Estimates, from a fitted model

Cs2SnI0.11Cl5.89 displays an ML-estimated energy gap of 4.58 eV.
Lab notebook, p. 12: Fe0.01Ru0.99S1.96, ML-estimated fundamental band gap = 1.45 eV
Does anyone have the ML-estimated band gap of CaSb (Fm-3m) handy?
It's 0.24 electron-volts.
Likewise, Ge0.96Sn0.04S possesses an ML-estimated energy gap of 1.4 eV.
Here we consider Mg0.7Zn0.3CO3, which has an ML-estimated fundamental band gap of 6.50 electronvolts.
Co2S3O8 (C2/c) has an ML-estimated fundamental gap of approximately 4.0 eV.
The ML-estimated bandgap of Al0.02Ga0.98N, for what it's worth, is 3.40 electronvolts.
Inset: Bi1.82Fe0.18O3; ML-estimated bandgap = 2.32 eV.